Predictions of a model fitted to DFT for possibly hypothetical materials (not calculations).

Q: What does ML-r2SCAN+rVV10 give for rhombohedral Pb₂PuSrBr₉ (R-3m)?
A: The splitting between the lowest and second-lowest conduction bands is 0.13 eV.